Formula, Symmetry, System, Method, Median mean free path of heat-carrying phonons [nm]
BaSrGe, Pnma, at 300 K, ML-r2SCAN, 12.1
RaSr3AlCuF13, P-1, at 300 K, ML-r2SCAN, 10.8
SrNi3Mo4O16, P1, at 300 K, ML-r2SCAN, 13.6
Ba2SnS4, P2_1/m, at 300 K, ML-r2SCAN+rVV10, 9.3
ScSn3O2F5, Pc, at 300 K, ML-r2SCAN, 15.9
NaMn2Tl3Te4, Pc, at 300 K, ML-r2SCAN+rVV10, 5.5
Ca4La3Sn2O7F11, Cmmm, at 300 K, ML-r2SCAN, 18.8
Zn2HfO4, Imma, at 300 K, ML-r2SCAN, 69